Properties predicted by machine learning for known or invented materials (not first-principles results):

[ML-r²SCAN] bcc chromium metal, Nb as a dilute alloying solute: solution energy relative to the elemental solute = 0.77 eV
[ML-r²SCAN] Mn (P4132), dilute Te solute: solution energy relative to the elemental solute = 0.26 eV
[ML-r²SCAN] tetragonal tin (I41/amd, No. 141), Pd as a dilute alloying solute: solution energy relative to the elemental solute = -0.49 eV
[ML-r²SCAN+rVV10] Ga (P63/mmc), dilute Hf solute: solution energy relative to the elemental solute = -0.74 eV
[ML-r²SCAN] hexagonal zirconium (P63/mmc, No. 194), Zn as a dilute alloying solute: solution energy relative to the elemental solute = -0.14 eV
[ML-r²SCAN] cubic boron (Im-3m, No. 229), Al as a dilute alloying solute: solution energy relative to the elemental solute = 0.78 eV
[ML-r²SCAN] cubic molybdenum (Im-3m, No. 229), Ag as a dilute alloying solute: solution energy relative to the elemental solute = 1.98 eV
[ML-r²SCAN+rVV10] Bi (R-3m), dilute Ga solute: solution energy relative to the elemental solute = 0.59 eV
[ML-r²SCAN+rVV10] rhombohedral antimony (R-3m, No. 166), As as a dilute alloying solute: solution energy relative to the elemental solute = 0.11 eV